Approximate values from a learned model for possibly hypothetical materials

TiNiRhIn (F$\bar{4}$3m, #216)
functional: ML-DFT (r2SCAN)
G-modulus: 52 GPa

RbBe$_3$Si$_4$MoPt$_4$ (P$\bar{4}$m2, #115)
functional: ML-DFT (r2SCAN)
G-modulus: 41.0 GPa

KSb3O4Cl2 (Amm2)
functional: ML-r2SCAN+U
G-modulus: 22.6 GPa

Sn$_4$Pb$_2$W$_3$O$_{15}$ (P1, #1)
functional: ML-r2SCAN+rVV10
G-modulus: 38.9 GPa